Machine-learning estimates, not calculations

Calculations on P63/mmc Pt2B(0001) on Pm-3m LaAlO3(110) with surrogate r2SCAN+rVV10 (remark: this method failed a lab check: work of separation) yield a work of separation of 1.42 J/m^2.
Calculations on a ZrIr3(100)/Pt(111) junction with surrogate r2SCAN+rVV10 yield a work of separation of 5.27 J/m^2.
Calculations on an Os(0001)/NbPd3(101) junction with surrogate r2SCAN+rVV10 yield a work of separation of 5.33 J/m^2.
Calculations on a Cr3C(011)/TiO2(112) (I41/amd) junction with surrogate r2SCAN+rVV10 (remark: this method failed a lab check: work of separation) yield a work of separation of 2.4 J/m^2.